Machine-learning estimates for possibly hypothetical materials (not first-principles results).

## WRh4InSc6 (Pca2_1)
ML-r²SCAN results
ρλ figure of merit along the worst transport axis: 33.8 ×10⁻¹⁶ Ω m²